Estimates, from a fitted model

Columns: ML-estimated static dielectric constant ε(0); ML-estimated formation enthalpy [eV/atom]; ML-estimated fundamental band gap [eV]; ML-estimated highest optical phonon frequency [cm-1]; ML-estimated Hill shear modulus [GPa]
Mg₅VAs₃O₁₅ is 8.0, -2.36, 3.52, 1009, 53
Sr2H8RuO8 is 11, -1.57, 2.25, 3280, 23.3
strontium calcium niobium oxide Sr₃CaNb₂O₉ is 33, -3.25, 3.88, 825, 70
Sr2Cd(LaO3)2 is 27, -3.05, 4.27, 600, 47.3
Mg3Ga2Se1.2O4.8 is 9, -2.42, 3.61, 699, 52
Sr₀.₀₁Ca₀.₉₉Al₀.₁₆Co₀.₉₂Si₁.₉₂O₆ is 8, -2.94, 3.98, 1054, 67
lanthanum cobalt sulfide LaCo₂S₅ is 17, -1.08, 0.81, 405, 41.8
Ba₂Hg₂NiS₈Sc₂ is 19, -1.51, 1.83, 376, 27.0
Ca₂MgSi₂S₇ is 10, -1.54, 3.88, 575, 22.7
V₄SiS₈ is 13, -1.07, 0.47, 526, 45.0
tantalum iridium bismuth oxide TaIrBiO₆ is 54, -1.84, 1.38, 819, 65
Sr₂SmAsO₆ (C2/m) is 17, -2.98, 4.45, 780, 66
Hg₂SiO₄ is 9, -1.60, 3.30, 960, 25.8
Mn₀.₇₅Fe₀.₂₅CO₃ is 8, -1.74, 3.84, 1471, 42.3
HfB₁.₆Fe₀.₄O₅ is 12, -2.97, 3.15, 1349, 77
Ba4SbAsO is 28, -1.68, 0.93, 276, 21.4